Estimates for ideal, clean interfaces

[ML-estimated r2SCAN+rVV10] SiS2 (010) (Ibam) with a SrMnO3 (100) (Pm-3m) overlayer: separation work = 0.55 J/m^2
[ML-estimated r2SCAN+rVV10] Pd7Se2 (10-1) (P21/c) with a CrO2 (101) (P42/mnm) overlayer: separation work = 1.4 J/m^2
[ML-estimated r2SCAN+rVV10] rutile-type RuO2 (100) covered by Nb (110) (remark: this method has passed no lab check, and failed one on pairs that react): ideal work of separation (W_sep) = 4.9 J/m^2
[ML-estimated r2SCAN+rVV10] Sr2TiO4 (110) (I4/mmm) with a Li (110) (Im-3m) overlayer (remark: this method failed a lab check: work of separation): separation work = 1.09 J/m^2
[ML-estimated r2SCAN+rVV10] HfH2 (101) (I4/mmm) with a LaS (100) (Fm-3m) overlayer: separation work = 1.12 J/m^2
[ML-estimated r2SCAN+rVV10] Al(111) on TaN-ended TaN(11−21) (ε-TaN structure) (remark: this method has passed no lab check, and failed one on pairs that react): ideal work of separation (W_sep) = 2.5 J/m^2
[ML-estimated r2SCAN+rVV10] BiVO4 (110) (C2/c) with a Cd (10-10) (P63/mmc) overlayer (remark: this method failed a lab check: work of separation): separation work = 0.62 J/m^2
[ML-estimated r2SCAN+rVV10] SrHfO3 (001) (Pnma) with a Sn (100) (I41/amd) overlayer (remark: this method failed a lab check: work of separation): separation work = 0.82 J/m^2
[ML-estimated r2SCAN+rVV10] NbIr3 (100) (Pm-3m) with a NbRh3 (111) (Pm-3m) overlayer: separation work = 5.48 J/m^2
[ML-estimated r2SCAN+rVV10] Pm-3n Mo3Si(110) on Fm-3m SrF2(110) (remark: this method failed a lab check: work of separation): separation work = 1.35 J/m^2
[ML-estimated r2SCAN+rVV10] Sr2ZnN2 (001) (I4/mmm) with a SrAgP (10-10) (P63/mmc) overlayer: separation work = 0.75 J/m^2
[ML-estimated r2SCAN+rVV10] Pm-3m ZrIr3(100) on R-3m Al4C3(0001) (remark: this method failed a lab check: work of separation): separation work = 3.22 J/m^2
[ML-estimated r2SCAN+rVV10] HfS3 (001) (P21/m) with a KPrS2 (10-14) (R-3m) overlayer: separation work = 0.34 J/m^2
[ML-estimated r2SCAN+rVV10] GaPO4 (0001) (P3121) with a PdGe (101) (Pnma) overlayer (remark: this method failed a lab check: work of separation): separation work = 1.63 J/m^2
[ML-estimated r2SCAN+rVV10] RbSmS2 (0001) (R-3m) with a Rb2TeCl6 (100) (Fm-3m) overlayer: separation work = 0.47 J/m^2
[ML-estimated r2SCAN+rVV10] α-MoB-type WB (112) covered by CuAu (101) (remark: this method has passed no lab check, and failed one on pairs that react): ideal work of separation (W_sep) = 3 J/m^2
[ML-estimated r2SCAN+rVV10] Ti3AlC (100) (Pm-3m) with a SrTl (110) (Pm-3m) overlayer: separation work = 1.78 J/m^2
[ML-estimated r2SCAN+rVV10] ScAl3C3 (0001) (P63/mmc) with a TiB2 (0001) (P6/mmm) overlayer (remark: this method failed a lab check: work of separation): separation work = 2.23 J/m^2
[ML-estimated r2SCAN+rVV10] Pm-3m YZn(100) on P41212 SiO2(101) (remark: this method failed a lab check: work of separation): separation work = 3.03 J/m^2
[ML-estimated r2SCAN+rVV10] ThRh3 (111) (Pm-3m) with a Pt2Si (100) (I4/mmm) overlayer: separation work = 3.49 J/m^2
[ML-estimated r2SCAN+rVV10] YSe (100) (Fm-3m) with an AcH2 (110) (Fm-3m) overlayer: separation work = 1.18 J/m^2
[ML-estimated r2SCAN+rVV10] RbSmS2 (0001) (R-3m) with an Ag2GeS3 (100) (Cmc21) overlayer: separation work = 0.32 J/m^2
[ML-estimated r2SCAN+rVV10] ZrGe (010) (Pnma) with a Pd4S (100) (P-421c) overlayer: separation work = 3.73 J/m^2
[ML-estimated r2SCAN+rVV10] Immm V3B4(001) on Pm-3m BaZrO3(100) (remark: this method failed a lab check: work of separation): separation work = 3.87 J/m^2